ML-r²SCAN gives a-Y0.51Ge0.49OxNy (N/(N+O) = 0.27) (remark: a learned potential made the glass) a formation energy per atom of -2.43 eV/atom. ML-r²SCAN+D3 predicts that a-Ge7S64Si29 (remark: a learned potential made the glass) has a formation energy per atom of -0.54 eV/atom. ML-r²SCAN gives a-Ta0.36Al0.33La0.31O1.86 (remark: a learned potential made the glass) a formation energy per atom of -3.28 eV/atom. ML-r²SCAN+D3 gives amorphous Sb15Ge11Ga7S67 (remark: a learned potential made the glass) a formation energy per atom of -0.27 eV/atom. ML-r²SCAN gives a-Ta0.43Si0.25Al0.24Ti0.08O2.095 (remark: a learned potential made the glass) a formation energy per atom of -2.97 eV/atom. ML-r²SCAN predicts that amorphous Si44Sr24Mg24Al8 oxynitride with 14% N (remark: a learned potential made the glass) has a formation energy per atom of -2.78 eV/atom. ML-r²SCAN+D3 predicts that a-Ga28Sb14Te58 (remark: a learned potential made the glass) has a formation energy per atom of -0.21 eV/atom. ML-r²SCAN gives amorphous Si83Ti17 oxynitride with 12% N (remark: a learned potential made the glass) a formation energy per atom of -2.67 eV/atom. ML-r²SCAN+D3 predicts that a-As22Ga10Ge24S24Se20 (remark: a learned potential made the glass) has a formation energy per atom of -0.20 eV/atom. ML-r²SCAN predicts that amorphous Ta57Ag43 oxide (remark: a learned potential made the glass) has a formation energy per atom of -2.30 eV/atom. ML-r²SCAN gives a-Si0.87Ti0.13OxNy (N/(N+O) = 0.06) (remark: a learned potential made the glass) a formation energy per atom of -2.80 eV/atom. ML-r²SCAN gives a-Sc0.83La0.17OxNy (N/(N+O) = 0.26) (remark: a learned potential made the glass) a formation energy per atom of -2.87 eV/atom. ML-r²SCAN+D3 gives a-Ge11Sb22Se67 (remark: a learned potential made the glass) a formation energy per atom of -0.15 eV/atom. ML-r²SCAN+D3 gives amorphous Si12Ga6Te82 (remark: a learned potential made the glass) a formation energy per atom of 0.03 eV/atom. ML-r²SCAN gives a-Sr0.54Si0.28Ti0.12Ta0.06O1.49 (remark: a learned potential made the glass) a formation energy per atom of -3.21 eV/atom. ML-r²SCAN gives amorphous Sc49Ti40Si11 oxide (remark: a learned potential made the glass) a formation energy per atom of -3.20 eV/atom.